β-Al1.5Ga0.5O3/β-Ga2O3 on β-Al1.5Ga0.5O3(−201) | an ML model of a dielectric-dependent hybrid + spin-orbit coupling (remark: this method failed a lab check) | valence band offset of β-Al1.5Ga0.5O3 with respect to β-Ga2O3: -0.41 eV